Estimates, from a fitted model

# ML-estimated longitudinal sound speed [km/s]; ML-estimated Debye temperature [K]; ML-estimated maximum zone-centre phonon frequency [cm^-1]
CeCoMo, 4.0 210 270
As13Mg6Sm3Sr9, 4.4 280 270
Y0.94Eu0.06, 3.9 220 150